# Machine-learning estimates for possibly hypothetical materials (not calculations)

O impurity in Ag at T = 600 K
functional: ML-r2SCAN
free energy of segregation to grain boundaries: -0.36 eV

CaSc2TiO6 (R3), interstitial H
functional: ML-r2SCAN with HSE06 band edges
remark: further charges may be stable
transition level above valence band (0/-1): 4.44 eV

Sr3Ni2O7 (I4/mmm), (001) surface plane
functional: an ML model of the study of adsorption in HSE06 (starting from r2SCAN's structures)
adsorption energy of N by HSE06: 1.91 eV

film of PdSc on amorphous HfO2
functional: ML-r2SCAN
remark: a learned potential made the glass
unrelaxed work of separation: 3.23 J/m²

NaGdSe2 (R-3m)
functional: ML-r2SCAN+rVV10
hole mass: 0.92 m_e

BL PdS2
functional: ML-r2SCAN+rVV10
remark: this method failed a lab check
work of separation: 0.400 J/m²

scandium(III) oxide (R-3c), (0001) surface plane
functional: ML-r2SCAN
surface energy: 1.76 J/m2

Cmc21 Bi2SiO5(100) on R32 Ni3Se2(10-11)
functional: ML-r2SCAN+rVV10
remark: this method failed a lab check
work of separation: 0.86 J/m²

HfRh deposited on β-Ga2O3(001)
functional: ML-r2SCAN with HSE06 band edges
remark: this method failed a lab check
electron barrier: -0.03 eV

a-Si0.82Sr0.18O1.82
functional: an ML model of a learned potential
density: 2.64 g/cm³

AlP0.4375Sb0.5625/InP grown on In0.75Al0.25As(001)
functional: ML-HSE06 + SOC
remark: this method failed a lab check
hole barrier from the first layer into the second: 0.37 eV

Ba4FeSi2Ni3 (Amm2)
functional: ML-r2SCAN+rVV10
bulk modulus: 30.7 GPa